Neural-network predictions (not simulated directly).

- Pt24Ni6HoGe (#221): ML-r²SCAN (remark: 4f levels left out) estimated band gap 0.0 eV